NiF2 [Pa-3], (110) surface; ML-r²SCAN+U; ionisation energy 7.84 eV
ordered HfNbSi2LaTe0.5S0.5 [P4mm, no. 99]; ML-r2SCAN meta-GGA; estimated electronic band gap 0.00 eV
Rh5Ru2O12 [P-1], (100) surface; ML-r2SCAN meta-GGA; r²SCAN adsorption energy of H -1.05 eV
β-AlGaO3/β-Al0.75Ga1.25O3 on β-Al0.75In0.5Ga0.75O3(001); an ML model of a dielectric-dependent hybrid+SOC (remark: this method failed a lab check); conduction band offset of the second layer with respect to the first layer -0.26 eV
Ca2HfIr3Ge4 [P-4m2]; ML-r2SCAN meta-GGA; estimated electronic band gap 0.00 eV
cubic HoTl (110) on tetragonal CuGaS2 (110); ML-r²SCAN+rVV10 (remark: this method failed a lab check); ideal work of separation (W_sep) 1.72 J/m^2
Zn3BeS4 [I-42m], Li on Zn's site, in the growth that favours it most; ML-r²SCAN with HSE06 band edges (remark: further charges may be stable); defect formation energy at mid-gap -0.38 eV
CaMg7Zn8Te4Se12 [P1, no. 1], (012) surface plane; ML-r2SCAN meta-GGA; surface energy γ 0.41 J/m^2
cubic NdHg (100) on cubic AlP (110); ML-r²SCAN+rVV10 (remark: this method failed a lab check); ideal work of separation (W_sep) 2.07 J/m^2
P63/mmc V2AlC(0001) on I41/a BaMoO4(112); ML-r²SCAN+rVV10 (remark: this method failed a lab check); ideal work of separation (W_sep) 2.14 J/m^2
cubic TiN (100)/cubic RbCaF3 (100) interface; ML-r²SCAN+rVV10 with HSE06 band edges (remark: this method failed a lab check); φ_Bn 1.24 eV
a-Si0.45Mg0.28La0.27O1.36N0.15; an ML model of a learned potential; density 3.95 g/cm^3
Sc3Si5/CdS (10-10) metal-semiconductor junction; ML-r²SCAN with HSE06 band edges (remark: this method failed a lab check); φ_Bn -0.05 eV
Sr2CuGeGa2 [Fmmm], (011) surface; ML-DFT (PBEsol); surface energy γ 0.91 J/m^2
t-ZrO2, substitutional N on the O site, at the allowed chemical potentials that minimize its formation energy; ML-r²SCAN with HSE06 band edges (remark: further charges may be stable); defect formation energy at mid-gap 1.41 eV
a-Ge29Sb6Te65 (at.%); ML-r²SCAN+D3 (remark: a learned potential made the glass); energy of formation (E_form) 0.05 eV/atom
UZr4N5 [I4/m, no. 87], neutral N vacancy, N-rich regime; ML-r2SCAN meta-GGA; defect formation energy 3.83 eV
Sc3WO7 [C2221, no. 20]; ML-r²SCAN+U; electron effective mass m* 1.48 m_0
InMnTeO6 [P-31c, no. 163], In vacancy migration, ion charge: 3, path: the easiest; ML-r²SCAN+U on a learned potential's paths; diffusion barrier 2.84 eV
Sn–Si0.1875Ge0.8125 heterointerface, strained to Si0.9375Sn0.0625 (001); ML-HSE06+SOC (remark: this method failed a lab check); conduction band offset of the second layer with respect to the first layer 0.02 eV
C9H10N4O3 [P-1, no. 2]; ML-r²SCAN+rVV10 (remark: without LO-TO splitting); highest phonon wavenumber at q = 0 (without LO–TO splitting) 3282 cm^-1
amorphous Y46Fe32Nb13Ti9 oxide; ML-r²SCAN+rVV10 (remark: a learned potential made the glass); formation energy relative to the pure elements -3.22 eV/atom
amorphous Sb38Se41Zr12Ga9; ML-r²SCAN+rVV10 (remark: a learned potential made the glass); Young's modulus (Y) 31.5 GPa
SrNi4SnSbP [P2/m, no. 10]; ML-HSE06 hybrid DFT; estimated electronic band gap 0.00 eV
ScCu5 [P-62m], (0001) surface; ML-RPBE; RPBE ΔE_ads(*H) -0.39 eV
VGeSbO6 [P42nm, no. 102]; ML-HSE06 hybrid DFT; formation energy from the elements -1.90 eV/atom
Ho3O3(AsO4) [C2/m, no. 12], (101) surface plane; ML-r2SCAN meta-GGA (remark: 4f levels left out); ionisation energy 6.62 eV
CaGa2AlON3 [P3m1, no. 156], (11-20) surface plane, from the bulk band edges; ML-HSE06 hybrid DFT; ionisation energy 5.40 eV
BaZnGeTe3 [Pc, no. 7]; ML-r2SCAN meta-GGA; Tr(κ_L)/3 of the isotopically pure material at 300 K (BTE, r2SCAN functional) 0.51 W m-1 K-1
film of Rh (111) on PbF2 (110); ML-r²SCAN+rVV10 with HSE06 band edges; φ_Bn 2.71 eV
Cs2Cd3S4 [Ibam]; ML-r²SCAN+rVV10 (remark: without LO-TO splitting); highest phonon wavenumber at q = 0 (without LO–TO splitting) 310 cm^-1
PaHTeSe [R3m, no. 160], (01-15) surface plane, from the bulk band edges; ML-HSE06 hybrid DFT; ionisation energy 5.64 eV